Approximate values from a learned model for known or invented materials (not first-principles results):

Crystal & Symmetry & Method & Interband ε2 (0.75 eV) \\
\hline
shandite-type Ni$_3$In$_2$S$_2$ & - & ML-DFT-r2SCAN & 29.9 \\
CaLaAuGa$_3$ & #69 & ML-DFT-r2SCAN & 38.7 \\
CrSn$_2$Au$_{11}$ & #6 & ML-DFT-r2SCAN & 77 \\
Er$_5$GaPb$_3$ & #193 & ML-DFT-r2SCAN & 33.2 \\
EuMg5NiSb8As & R3m & ML-r²SCAN+rVV10 & 23.5 \\
HfTiCSe & #186 & ML-DFT-r2SCAN & 42.4 \\
Ac$_2$InTe & #160 & ML-r²SCAN+rVV10 & 24.0 \\
Ca15La10In2Sn12 & Pm-3m & ML-DFT-r2SCAN & 18.6 \\